Output of a DFT surrogate for real and hypothetical materials.

Eu3Gd3Ta2O14 [Cmcm], neutral Ta vacancy, Ta-rich by ML-r²SCAN -> formation energy E_f 14.77 eV